Machine-learning estimates, not calculations

monoclinic HfO2, C_O-P_Hf pair by ML-estimated HSE06 => binding energy in the neutral charge state 3.72 eV
theta-Al2O3 (C2/m), single In atom replacing Al paired with In substituting for Al at nearest-neighbour distance by ML-estimated HSE06 (remark: shallow levels aren't counted) => transition level above valence band (+1/0) 0.12 eV
bulk 2H-WSe2, complex of a K interstitial and a Na atom at an interstitial site by ML-HSE06 (remark: shallow levels aren't counted) => ε(+2/0) referenced to the valence band edge 1.44 eV
cubic Y2O3 (Ia-3), complex of Zn on the Y sublattice and Sr occupying one Y site at nearest-neighbour separation by ML-HSE06 (remark: shallow levels aren't counted) => ε(-1/-2) measured down from the conduction band edge 4.2 eV
zinc-blende InP, nearest-neighbor pair of an O_P substitution and a Ga_P substitution by ML-estimated HSE06 => binding energy with the Fermi level at the valence band's top -0.01 eV
α-quartz SiO2, Ga substituting for Si next to a Sc atom occupying a Si site by ML-estimated HSE06 => complex binding energy for total charge 0 0.8 eV
HfSiO4 (I41/amd), complex of Fe substituting for Hf and substitutional Ta on the Hf sublattice by ML-HSE06 (remark: shallow levels aren't counted) => CBM-referenced depth of ε(+1/0) 6.1 eV
2H-MoS2, complex of zirconium substituting for molybdenum and interstitial copper by ML-HSE06 => neutral complex dissociation energy 2.18 eV
hexagonal La2O3 (P-3m1), Y atom occupying a La site beside Ti at a La site by ML-estimated HSE06 (remark: shallow levels aren't counted) => ε(+1/0) above the valence band maximum 3.91 eV
β-Si3N4, vacant Si site with the Sn_Si substitutional defect as its nearest neighbour by ML-estimated HSE06 (remark: shallow levels aren't counted) => ε(-4/-6) − E_V 5.48 eV
GaAs (F-43m), interstitial zirconium diffusion, zinc-blende, charge 0 by ML-HSE06 => migration barrier 1.75 eV
wurtzite AlN, single Na interstitial and C at a site normally held by N on neighbouring sites by ML-HSE06 => binding energy (attraction positive) for C_N(-1) + Na_i(+1) → C_N–Na_i(0) 0.91 eV